Machine-learning estimates, not calculations

Compound, Space group, Case, Method, Result
monoclinic Ga2O3, -, Be replacing a Ga atom paired with Mo at a Ga site, estimated HSE06, "binding energy, neutral complex from neutral partners 2.5 eV"
monoclinic HfO2, -, F_O substitutional defect with a single Fe interstitial as its nearest neighbour, ML-estimated HSE06, binding energy of the +2 complex -0.17 eV
CuAu-I ordered InGaAs2, P-4m2, "Fe at a site normally held by Ga with Li substituting for In as its nearest neighbour, an ordered alloy", ML-estimated HSE06, pair binding energy (Fe_Ga(0) + Li_In(-1) → Fe_Ga–Li_In(-1)) 0.25 eV
3C-silicon carbide, -, defect pair of beryllium on the silicon site and a vanadium interstitial, estimated HSE06, pair binding energy (energy released on pairing) for Be_Si⁻ + vanadium_i²⁺ -> (Be_Si–vanadium_i)⁺ 3.76 eV